Surrogate-model predictions

P4/nmm BiOBr(001) on R-3m RbTmS2(10-11) by surrogate r2SCAN+rVV10 → work of interfacial separation 0.24 J/m2
Al(111)/SrAg5(11-21) by surrogate r2SCAN+rVV10 → work of interfacial separation 1.83 J/m2
HfN(100)/TiSi(001) by surrogate r2SCAN+rVV10 → work of interfacial separation 2.46 J/m2
P63/mmc Ti(0001) on C2/m Zn2V2O7(021) by surrogate r2SCAN+rVV10 (remark: this method failed a lab check: work of separation) → work of interfacial separation 4.28 J/m2
P63/mmc RhTe(10-10) on Pnma HfSi(001) by surrogate r2SCAN+rVV10 → work of interfacial separation 1.87 J/m2
ErMg(111)/Zr3AlN(010) by surrogate r2SCAN+rVV10 → work of interfacial separation 3 J/m2
Cu2O(110)/MgMoN2(10-12) by surrogate r2SCAN+rVV10 → work of interfacial separation 1.64 J/m2
Ni3C(10-14)/Ar(110) by surrogate r2SCAN+rVV10 (remark: this method failed a lab check: work of separation) → work of interfacial separation 0.21 J/m2
tetragonal MoO2(100)/TbHg(110) by surrogate r2SCAN+rVV10 → work of interfacial separation 2.66 J/m2
GaAs(100)/SiSe2(110) by surrogate r2SCAN+rVV10 → work of interfacial separation 0.34 J/m2
Nb3Te4(10-10)/CuGaS2(110) by surrogate r2SCAN+rVV10 (remark: this method failed a lab check: work of separation) → work of interfacial separation 1.17 J/m2
trigonal Si3N4(10-10)/Sr3V2O8(01-12) by surrogate r2SCAN+rVV10 → work of interfacial separation 2.62 J/m2
TaNi2(001)/ZrTe3(001) by surrogate r2SCAN+rVV10 → work of interfacial separation 1.75 J/m2
YPd3(111)/NbGe2(0001) by surrogate r2SCAN+rVV10 → work of interfacial separation 3.1 J/m2
Fm-3m Al(111) on P6/mmm HfB2(11-20) by surrogate r2SCAN+rVV10 → work of interfacial separation 3.37 J/m2
I4/mmm MoSi2(001) on Fm-3m HfC(100) by surrogate r2SCAN+rVV10 → work of interfacial separation 4.07 J/m2
ScB12(111)/NdMg2(100) by surrogate r2SCAN+rVV10 → work of interfacial separation 3.6 J/m2
TiPtSn(110)/Bi2Sn2O7(110) by surrogate r2SCAN+rVV10 → work of interfacial separation 1.76 J/m2
Al(110)/Na(110) by surrogate r2SCAN+rVV10 → work of interfacial separation 0.94 J/m2
V3Si(100)/K2Se(111) by surrogate r2SCAN+rVV10 (remark: this method failed a lab check: work of separation) → work of interfacial separation 0.94 J/m2
NiTe2(0001)/TaO2(101) by surrogate r2SCAN+rVV10 → work of interfacial separation 0.92 J/m2
BiInO3(010)/tetragonal GeO2(100) by surrogate r2SCAN+rVV10 → work of interfacial separation 0.94 J/m2
CaCl2(010)/SrS(100) by surrogate r2SCAN+rVV10 → work of interfacial separation 0.56 J/m2
cubic TaN(100)/LiI(100) by surrogate r2SCAN+rVV10 (remark: this method failed a lab check: work of separation) → work of interfacial separation 0.51 J/m2
NbRuSb(100)/InP(100) by surrogate r2SCAN+rVV10 → work of interfacial separation 2.58 J/m2
TbMg(110)/α-W(111) by surrogate r2SCAN+rVV10 → work of interfacial separation 3.21 J/m2
Imm2 Cu2GeTe3(101) on Pm-3n Nb3Te(111) by surrogate r2SCAN+rVV10 → work of interfacial separation 3.09 J/m2
Mg2Si(110)/GeS(001) by surrogate r2SCAN+rVV10 → work of interfacial separation 0.84 J/m2
HfB12(111)/Ta5N6(0001) by surrogate r2SCAN+rVV10 → work of interfacial separation 4.24 J/m2
ZnF2(100)/Bi2Al4O9(010) by surrogate r2SCAN+rVV10 → work of interfacial separation 0.44 J/m2
Pnma CaSnO3(010) on R-3c Al2O3(0001) by surrogate r2SCAN+rVV10 → work of interfacial separation 2.36 J/m2
ScB2(10-11)/Yb(100) by surrogate r2SCAN+rVV10 → work of interfacial separation 2.14 J/m2